Surrogate-model predictions

According to ML-predicted r2SCAN+rVV10, Fd-3m CoCr2O4(100) on Fm-3m SnF3(100) has a work of separation per unit area of 1.5 J/m^2.

According to ML-predicted r2SCAN+rVV10, an YGe(001) [Cmcm]/TiAl$_3$(001) [I4/mmm] junction has a work of separation per unit area of 2.3 J/m^2.

According to ML-predicted r2SCAN+rVV10, a Nb$_3$S$_4$(10$\bar{1}$0) [P6$_3$/m]/TaNi$_3$(010) [Pmmn] junction has a work of separation per unit area of 2.6 J/m^2.

According to ML-predicted r2SCAN+rVV10, a TiRu(100) [Pm$\bar{3}$m]/Ti$_2$GaN(10$\bar{1}$0) [P6$_3$/mmc] junction has a work of separation per unit area of 2.6 J/m^2.

At the ML-predicted r2SCAN+rVV10 level, a K$_2$SnCl$_6$(100) [Fm$\bar{3}$m]/KrF$_2$(112) [I4/mmm] junction shows a work of separation per unit area of 0.2 J/m^2.

According to ML-predicted r2SCAN+rVV10, Ccce AuSn4(010) on Pm-3m TiRe(100) has a work of separation per unit area of 3 J/m^2.

At the ML-predicted r2SCAN+rVV10 level, K(110) deposited on TiO$_2$(101) (rutile type) (remark: this method failed a lab check: a work of adhesion's change between two substrates) shows an interface separation energy of 0.9 J/m^2.

At the ML-predicted r2SCAN+rVV10 level, a Hf$_3$AlN(010) [Cmcm]/Ta$_3$B$_2$(100) [P4/mbm] junction shows a work of separation per unit area of 4.9 J/m^2.